Estimates from a network trained on simulations (not calculations)

With ML-r2SCAN+rVV10 with HSE06 band edges, we obtain for CuZn (110)/β-gallia-structured Al2O3 (100) an electron barrier height of 3.01 eV.
With ML-r2SCAN+rVV10 with HSE06 band edges, we obtain for Zn (0001)/tetragonal zirconia-structured HfO2 (101) an electron barrier height of 1.95 eV.
Calculations on Pd (001)/NaTaO3 (010) with ML-r2SCAN+rVV10 with HSE06 band edges yield an electron barrier height of 0.94 eV.
With ML-r2SCAN+rVV10 with HSE06 band edges, we obtain for Zn (0001)/Hf-terminated SrHfO3 (101) an electron barrier height of 2.52 eV.
Calculations on Mo(110) on ZrO2-ended BaZrO3(001) (cubic perovskite structure) with ML-r2SCAN+rVV10 with HSE06 band edges yield an electron barrier height of 1.10 eV.
Calculations on Pd(111) on GeO2(100) (rutile structure) with ML-r2SCAN+rVV10 with HSE06 band edges yield an electron barrier height of 0.00 eV.
With ML-r2SCAN+rVV10 with HSE06 band edges, we obtain for Be(0001) on MoO3(100) (molybdite structure) an electron barrier height of 0.40 eV.
With ML-r2SCAN+rVV10 with HSE06 band edges, we obtain for CuZn (110)/LaOBr (001) an electron barrier height of 1.93 eV.
With ML-r2SCAN+rVV10 with HSE06 band edges, we obtain for Cu3Au (111)/BaF2 (111) an electron barrier height of 3.69 eV.
Calculations on Al (111)/PbF2 (111) with ML-r2SCAN+rVV10 with HSE06 band edges yield an electron barrier height of 1.66 eV.
Calculations on Ni (111)/NaCl (001) with ML-r2SCAN+rVV10 with HSE06 band edges yield an electron barrier height of 2.73 eV.
Calculations on Au (001)/MgTiO3 (0001) with ML-r2SCAN+rVV10 with HSE06 band edges yield an electron barrier height of 3.06 eV.